Surrogate-model predictions

ML-estimated r2SCAN predicts that rhenium hopping via vacancies in SiC (F-43m) (3C, on Si's site, paired with a vacancy of Si, charge +3) has a migration barrier of 5.4 eV.